CdGe3 exhibits an ML-estimated Debye temperature of 250 K.